Approximate values from a learned model (not simulated directly)

Calculations on ordered MgSe0.75S0.25 (Pmn21) with ML-r²SCAN and r²SCAN+rVV10 yield a static dielectric constant ε_0 of 7.
Calculations on AcO(O2) (C2/m) with ML-r²SCAN+rVV10 yield a static dielectric constant ε_0 of 15.
With ML-r²SCAN+U, we obtain for Be2GeON2 (I222) a static dielectric constant ε_0 of 9.
With ML-r2SCAN, we obtain for BaZnF4 (Pnma) a static dielectric constant ε_0 of 12.
With ML-r2SCAN, we obtain for Rb7NaZn2O6 (P-1) a static dielectric constant ε_0 of 10.
Calculations on potassium hexachlorostannate(IV) (I4mm) with ML-r2SCAN yield a static dielectric constant ε_0 of 7.
With ML-r²SCAN and HSE06, we obtain for LiGd2MoO6 (P21/c) a static dielectric constant ε_0 of 26.
Calculations on Bi2FeGaO6 (Cm) with ML-r²SCAN+U, with HSE06's ε∞ yield a static dielectric constant ε_0 of 33.
With ML-r²SCAN and r²SCAN+rVV10, we obtain for Na2ZrSe3 (P21/m) a static dielectric constant ε_0 of 19.
Calculations on stibiotantalite (TaSbO4) with ML-r²SCANh yield a static dielectric constant ε_0 of 51.
With ML-r²SCAN and r²SCAN+rVV10, we obtain for FeScGaAlN4 (I4/mmm) a static dielectric constant ε_0 of 39.
Calculations on Li2GeN2 (P21/c) with ML-r2SCAN yield a static dielectric constant ε_0 of 11.
With ML-r²SCAN+U, with HSE06's ε∞, we obtain for SrCdFeGaO5 (P212121) a static dielectric constant ε_0 of 14.
With ML-r²SCAN, with HSE06's ε∞, we obtain for sodium manganese silicate (Pc) a static dielectric constant ε_0 of 5.7.
Calculations on SrInGeN3 (P21) with ML-r2SCAN yield a static dielectric constant ε_0 of 14.
With ML-r2SCAN, we obtain for Li2CdZrF8 (I-4) a static dielectric constant ε_0 of 9.